Predictions of a model fitted to DFT for possibly hypothetical materials

ML-r2SCAN+U and HSE06 gives La7Cr7CoO30 (P21) a maximum d_33 over all directions of 4.7 pC/N. ML-r2SCAN+U and HSE06 gives triclinic Cu3SiS7F5 (P1) a maximum d_33 over all directions of 13.0 pC/N. ML-r2SCAN meta-GGA gives FeP2 (P43212) a maximum d_33 over all directions of 0.0 pC/N. ML-r2SCAN meta-GGA gives tetragonal Ca2LaH7 (P41212) a maximum d_33 over all directions of 0.4 pC/N.